A fitted model's guesses for materials that may not exist

When trigonal Mg4Ta2O9(0001)/SiO2(001) (P4_12_12), fit 4 is calculated with ML-r²SCAN+rVV10, the interfacial dipole energy is -3.59 eV.
When orthorhombic ScAlN2(110) [wurtzite (10-10)]/antiferroelectric PbZrO3(001) is calculated with ML-r²SCAN+rVV10, the interfacial dipole energy is 0.16 eV.